Estimates for ideal, clean interfaces

Task: estimate the ML-r2SCAN+rVV10 result for the Pt₂Si(100)/Ti₃InN(111) interface.
Answer: work of separation W_sep 3.7 J/m^2

Q: What does ML-r2SCAN+rVV10 give for the Ru₇B₃(10-10)/BaHBr(001) interface (remark: this method failed a lab check: work of separation)?
A: The work of separation W_sep is 0.94 J/m^2.

Q: What does ML-r2SCAN+rVV10 give for the NbSi₂(0001)/ZrB₂(10-11) interface?
A: The work of separation W_sep is 3.52 J/m^2.

Q: What does ML-r2SCAN+rVV10 give for the Ir₂P(100)/YPtSb(110) interface (remark: this method failed a lab check: work of separation)?
A: The work of separation W_sep is 3.28 J/m^2.

Q: What does ML-r2SCAN+rVV10 give for the Ti₂AlN(0001)/Ac₂O₃(0001) interface (remark: this method failed a lab check: work of separation)?
A: The work of separation W_sep is 1.7 J/m^2.

Task: estimate the ML-r2SCAN+rVV10 result for the SrSe(100)/cubic CdSe(100) interface.
Answer: work of separation W_sep 0.69 J/m^2

Task: estimate the ML-r2SCAN+rVV10 result for the BaF₂(110)/NaF(100) interface.
Answer: work of separation W_sep 0.45 J/m^2

Q: What does ML-r2SCAN+rVV10 give for the Bi₂Te₃(0001)/Rb₂Se₃(110) interface?
A: The work of separation W_sep is 0.23 J/m^2.